Neural-network predictions.

With ML-r²SCAN+rVV10, we obtain for AgPd2F11 (space group C2/m) a shear modulus of 14.9 GPa.

Calculations on Cs3BS3 (space group P21/c) with ML-r²SCAN+rVV10 yield a shear modulus of 7.3 GPa.

With ML-r2SCAN, we obtain for EuCu4As2 (space group R-3m) a shear modulus of 26.7 GPa.

With ML-r²SCAN+rVV10, we obtain for Bi2GeS5 (space group Cmc21) a shear modulus of 18.8 GPa.

Calculations on Ga2Pd (space group I4/mmm) with ML-r²SCAN+rVV10 yield a shear modulus of 34.8 GPa.

Calculations on Y9Er3CrNi3 (space group P63/mmc) with ML-r2SCAN yield a shear modulus of 23.9 GPa.

With ML-r2SCAN, we obtain for Ba4AlTaSe8 (space group R32) a shear modulus of 17.2 GPa.

Calculations on LuPtGe (space group P63mc) with ML-r2SCAN yield a shear modulus of 52 GPa.

Calculations on La2RuAuC (space group P4/mmm) with ML-r2SCAN yield a shear modulus of 39.8 GPa.

With ML-r²SCAN+rVV10, we obtain for Mg(HF2)2 (space group Fddd) a shear modulus of 27.5 GPa.

With ML-r2SCAN, we obtain for Sr5Hf15Ag10Pd2 (space group P4/mmm) a shear modulus of 31.7 GPa.

Calculations on Ni3Bi (space group R-3m) with ML-r2SCAN yield a shear modulus of 32.0 GPa.

With ML-r2SCAN, we obtain for Sc21Ga7B2O45 (space group R-3) a shear modulus of 84 GPa.

Calculations on TaNbCr2 (space group P4/mmm) with ML-r2SCAN yield a shear modulus of 69 GPa.

Calculations on Sr3La4Zn5P2Pt6 (space group P321) with ML-r2SCAN yield a shear modulus of 24.2 GPa.

With ML-r2SCAN, we obtain for Y3CuZn2 (space group P4/mmm) a shear modulus of 37.7 GPa.

Calculations on Fr4CsRb3CuF10 (space group Pmm2) with ML-r²SCAN+rVV10 yield a shear modulus of 11.4 GPa.

Calculations on Cu2BeSiO4 (space group Pc) with ML-r2SCAN yield a shear modulus of 56 GPa.

With ML-r2SCAN, we obtain for CsPb (space group Pm-3m) a shear modulus of 7.3 GPa.

With ML-r²SCAN+U, we obtain for Rb2PdReO6 (space group P-1) a shear modulus of 19.3 GPa.

Calculations on Mg3TiN3 (space group P63/mmc) with ML-r2SCAN yield a shear modulus of 80 GPa.

With ML-r2SCAN, we obtain for NdZn2Al2 (space group I4/mmm) a shear modulus of 60 GPa.

Calculations on Pb3RuO8 (space group R-3m) with ML-r2SCAN yield a shear modulus of 44.9 GPa.

With ML-r2SCAN, we obtain for Ni5Co4 (space group C2/m) a shear modulus of 102 GPa.